Predictions of a model fitted to DFT (not simulated directly):

Within ML-r²SCAN+U, ZnTiV2O8 [P-1] is found to have a low-frequency dielectric constant of 29.7.
Within ML-r²SCAN+U and HSE06, orthorhombic SrMnFe4P7O26 [Pbcm] is found to have a low-frequency dielectric constant of 9.2.
Ca2Bi2O7 [Ima2] was studied in ML-r²SCAN, with HSE06's ε∞, where its low-frequency dielectric constant equals 18.0.
monoclinic La4ZnIn2Co2Rh2O16 [Cm] was studied in ML-PBEsol+U, where its low-frequency dielectric constant equals 25.4.
Within ML-r²SCANh, tetragonal Zn2SiTe4 [I-4] is found to have a low-frequency dielectric constant of 10.5.
Within ML-r²SCAN and HSE06, orthorhombic Ra2CdPtO4 [Imm2] is found to have a low-frequency dielectric constant of 16.0.
Zn5TeSe4 [I-4m2] was studied in ML-DFT (r2SCAN), where its low-frequency dielectric constant equals 9.8.
Within ML-DFT (r2SCAN), cubic KCaInMoO6 [F-43m] is found to have a low-frequency dielectric constant of 39.7.
tetragonal Te4GeSb2Se [I-42m] was studied in ML-r²SCAN and r²SCAN+rVV10, where its low-frequency dielectric constant equals 66.
Within ML-r²SCAN and r²SCAN+rVV10, Sc2(SeO3)3 [P63/m] is found to have a low-frequency dielectric constant of 7.7.
Within ML-DFT (r2SCAN), monoclinic IrSiAsP [P2_1] is found to have a low-frequency dielectric constant of 20.4.
distorted infinite-layer CaFeO2 was studied in ML-r²SCAN+U and HSE06, where its low-frequency dielectric constant equals 13.5.
Within ML-DFT (r2SCAN), monoclinic ordered Sc0.4Ga0.6N [Pm] is found to have a low-frequency dielectric constant of 12.7.
Within ML-HSEsol, rhombohedral K2P [R-3m] is found to have a low-frequency dielectric constant of 8.5.
NdEr3S6 [P21/m] was studied in ML-DFT (r2SCAN), where its low-frequency dielectric constant equals 15.4.
Within ML-r²SCAN and HSE06, triclinic Tb3TaO7 [P1] is found to have a low-frequency dielectric constant of 22.5.